# Machine-learning estimates for possibly hypothetical materials (not first-principles results)

When glassy As$_{37}$Ge$_{30}$Se$_{23}$Te$_{10}$ is calculated with ML-HSE06 (remark: a learned potential made the glass), the predicted electronic band gap ignoring tail states is 1.59 eV.
We ran ML-r²SCAN on glassy Ga$_{0.87}$Y$_{0.13}$O$_{1.5}$ (remark: a learned potential made the glass) and found that its predicted electronic band gap taking tail states into account is 3.31 eV.
We ran ML-r²SCAN on glassy Al$_{0.45}$Si$_{0.32}$Ta$_{0.23}$O$_{1.89}$ (remark: a learned potential made the glass) and found that its predicted electronic band gap taking tail states into account is 3.81 eV.
We ran ML-HSE06 on glassy As$_{45}$Ge$_{11}$Se$_6$Si$_5$Te$_{33}$ (remark: a learned potential made the glass) and found that its predicted electronic band gap ignoring tail states is 1.53 eV.
When glassy Ta$_{0.53}$Mg$_{0.26}$Si$_{0.13}$Ti$_{0.08}$O$_{2.005}$ is calculated with ML-HSE06 (remark: a learned potential made the glass), the predicted electronic band gap taking tail states into account is 4.63 eV.
We ran ML-r²SCAN on glassy yttrium tantalum oxide (Ta/(Y+Ta) = 0.32) (remark: a learned potential made the glass) and found that its predicted electronic band gap taking tail states into account is 4.01 eV.
We ran ML-r²SCAN on glassy Si$_{0.86}$Ta$_{0.14}$O$_x$N$_y$ (N/(N+O) = 0.36) (remark: a learned potential made the glass) and found that its predicted electronic band gap taking tail states into account is 2.38 eV.
We ran ML-r²SCAN on amorphous Si78Sc14La8 oxynitride with 20% N (remark: a learned potential made the glass) and found that its predicted electronic band gap taking tail states into account is 3.45 eV.